Formula, Symmetry, System, Theory, Remark, Result
CaC2O4, Pmna, "(210) surface, from the bulk band edges", ML-HSE06, -, ionization energy 8.01 eV
SnH₈C₇N₈O₈, C2/c, -, ML-r2SCAN, -, mean lattice thermal conductivity with one isotope of each element at 300 K by the Boltzmann equation in r2SCAN 1.11 W/(m K)
Ag₈AlRh₇S₁₆, C2/m, -, ML-r2SCAN+rVV10, without LO-TO splitting, highest zone-center phonon frequency 413 cm-1
ordered Sr₀.₅Ca₀.₅Se, Cm, -, ML-r2SCAN+rVV10, -, mean electron effective mass 0.42 m_e